ML estimates for real and hypothetical materials.

ML-r²SCAN run on orthorhombic Lu2Ag2GaNb3 (Amm2) finished: E_form = -0.15 eV/atom
ML-r2SCAN+rVV10 run on Cmcm Ta3N5(110) on P63/mmc Mg(0001) (remark: this method failed a lab check) finished: ideal work of separation = 1.42 J/m2
ML-r²SCAN run on orthorhombic Sr6HfTi2O12 (Pnma) finished: estimated energy band gap = 3.03 eV
ML-r2SCAN+rVV10 run on amorphous SnInAlTiOx (Sn:In:Al:Ti = 75:13:7:5) (remark: a learned potential made the glass) finished: mass per unit volume = 6.35 g/cm³
ML-r2SCAN+rVV10 with HSE06 band edges run on rhenium (0001)–sodium chloride (001) interface finished: Schottky barrier to the conduction band = 2.85 eV
ML-r2SCAN+rVV10 with HSE06 band edges run on hexagonal tungsten disulfide (0001) covered by orthorhombic strontium bismuth tantalate (100) finished: valence-band offset (SrBi2Ta2O9 minus WS2) = -2.74 eV
ML-r²SCAN run on a-SiO2/(In,U)Ox/a-HfO2 (In:U = 75:25 in the interlayer) (remark: a learned potential made the glass; this method failed a lab check; the HfO2 is largely crystalline) finished: shift in threshold voltage = -0.113 V
ML-r²SCAN run on orthorhombic ZnGe8S (Imm2) finished: estimated energy band gap = 0.33 eV
ML-HSE run on triclinic Ba3Sr2Te10P20 (P-1) finished: high-frequency dielectric constant ε∞ = 8.9
ML-r2SCAN with HSE06's shift run on amorphous TaAlTiOx (Ta:Al:Ti = 57:33:10) (remark: a learned potential made the glass; this method failed a lab check) finished: estimated Tauc gap = 4.55 eV
ML-r²SCAN run on tetragonal SrCa3As8Pt24 (P4/mmm) finished: plasma frequency ωp = 2.77 eV
ML-r²SCAN run on Zr8Zn3PbN4 (C2/m), (10-1) surface finished: WF = 3.52 eV
ML-r2SCAN+D4 run on trigonal Bi2Te3 (P-3c1), (10-13) surface plane finished: ionization energy = 5.23 eV
ML-r²SCAN run on amorphous InSnBiZnOx (In:Sn:Bi:Zn = 67:23:6:4) (remark: a learned potential made the glass) finished: ε(0) = 16.6
ML-r²SCAN run on Hf4BiSb3Pd24 (Fm-3m) finished: intrinsic resistivity at 300 K = 41.2 uOhm cm
ML-r²SCAN run on orthorhombic Eu2CaO3Sb (Immm) finished: E_form = -2.66 eV/atom
ML-r2SCAN+rVV10 run on trigonal PrAl2C2 (P-3m1), (10-11) surface plane finished: WF = 2.76 eV
ML-r2SCAN with HSE06 band edges run on dihafnium silicide contact on aluminum antimonide (001) (remark: this method failed a lab check) finished: Schottky barrier to the conduction band = 0.96 eV
ML-r2SCAN, from the Fermi surface run on cubic Nb12Sn2GeSb (Fm-3) finished: direction-averaged plasma frequency = 3.07 eV
ML-r2SCAN+U run on hexagonal CaO (P63mc), (10-10) surface plane finished: ionization energy = 4.00 eV
an ML model of a learned potential run on amorphous Ge–Te–Se (24 at.% Ge, 14 at.% Te and 62 at.% Se) finished: density (d) = 4.19 g/cm³
ML-GGA-PBEsol run on ZnHf2VN2 (P63/mmc) finished: rigidity modulus = 111 GPa
ML-r2SCAN+rVV10 run on C11H9ZnCl4Ta2O2 (P21) finished: E_form = -0.52 eV/atom
ML-r²SCAN run on iron palladium/a-SiO2 gate stack (remark: a learned potential made the glass; this method failed a lab check) finished: effective work function (EWF) = 4.53 eV
ML-r²SCAN run on hexagonal Gd5Pb3Ge (P63/mcm), (11-20) surface plane finished: surface energy per unit area = 1.04 J/m2
ML-r2SCANh run on tetragonal LiZn2BS4 (I-42m) finished: high-frequency dielectric constant ε∞ = 4.98
ML-HSE06 with spin–orbit coupling run on In0.5Ga0.5As0.5625P0.4375/InP0.875As0.125 on a (001) InP substrate (remark: this method failed a lab check) finished: conduction-band offset (InAs0.125P0.875 minus In0.5Ga0.5As0.5625P0.4375) = 0.03 eV
ML-r²SCAN run on Sc4Ag2In5 (P-1) finished: rigidity modulus = 36.8 GPa
ML-HSE run on amorphous Ga–As–Te–S (7 at.% Ga, 14 at.% As, 47 at.% Te and 32 at.% S) (remark: a learned potential made the glass) finished: estimated band gap Eg excluding band-tail states = 1.48 eV
ML-r²SCAN run on monoclinic CuCrTiS4 (P2/m), (100) surface plane finished: surface energy per unit area = 0.45 J/m2
ML-r2SCAN+rVV10 with HSE06 band edges run on tetragonal silver indium selenide (110) with a cubic iron (110) overlayer (remark: this method failed a lab check) finished: Schottky barrier to the conduction band = -0.43 eV
an ML model of the study of adsorption in HSE06 (starting from r2SCAN's structures) run on orthorhombic Ti3Bi2S2 (Cmmm), (130) surface plane finished: ΔE_ads(HCOO) at the HSE06 level = -2.40 eV